Properties predicted by machine learning for real and hypothetical materials (not simulated directly).

glassy Te58Ge26Se16 / ML-r²SCAN+rVV10 (remark: a learned potential made the glass) / density 5.16 g/cm³
1L WSSe (S side down)/Ni (111) interface / ML-r²SCAN+rVV10 / unrelaxed work of separation 1.26 J/m²
Ca3Ga4C6 (P6/mmm) / ML-r2SCAN / formation energy -0.20 eV/atom
Zn2SiO4 (I-42m) / ML-r2SCAN / mean linear thermal expansion at 300 K 2.3 ppm/K
LaNi2GeP (I4mm) / ML-r2SCAN / plasma frequency 4.52 eV
Ni2PdPt (100) (P4/mmm) / ML-r2SCAN / work function 4.62 eV
1L PdS2/Mg (0001) interface / ML-r²SCAN+rVV10 / unrelaxed work of separation 2.98 J/m²
hexagonal SrAgP (0001) covered by AlB2-type YbSi2 (11-21) / ML-r²SCAN+rVV10 (remark: this method failed a lab check) / work of separation 1.03 J/m²